Compound & Space group & Functional & Result \\
\hline
LiGaZr2O6 & R3, #146 & ML-r2SCANh & electronic contribution to the dielectric constant 4.1 \\
CoNiP2O7 & P1, #1 & ML-r2SCAN+U and HSE06 & electronic contribution to the dielectric constant 3.0 \\
Sr2ZnGe3(PO4)6 & C2/c & ML-HSE06 hybrid DFT & electronic contribution to the dielectric constant 2.7 \\
Zn8ScGa15O32 & R-3m, #166 & ML-r2SCANh & electronic contribution to the dielectric constant 3.7 \\
K4PbO3(O2) & P-1 & ML-r2SCAN meta-GGA & high-frequency dielectric constant ε_∞ (r2SCAN) 3.1 \\
Nb2Co2InP & I-42d, #122 & ML-HSE06 hybrid DFT & electronic contribution to the dielectric constant 21 \\
CsBaTiTaO6 & F-43m & ML-r2SCAN meta-GGA & high-frequency dielectric constant ε_∞ (r2SCAN) 5.5 \\
TbErAg2Se4 & Cmm2, #35 & ML-r2SCANh & electronic contribution to the dielectric constant 7.2 \\